ML estimates:

Task: estimate the ML-r2SCAN+rVV10 result for N28H22Br4O4 [#113].
Answer: hole effective mass 12 mₑ

Q: What does ML-r2SCAN give for ordered CaSe0.25S0.75 [#13]?
A: The hole effective mass is 0.9 mₑ.

Q: What does ML-r2SCAN+rVV10 give for GeP2Se4 [#62]?
A: The hole effective mass is 1.0 mₑ.

Q: What does ML-r2SCAN give for V2Cs2O5 [#1]?
A: The hole effective mass is 8 mₑ.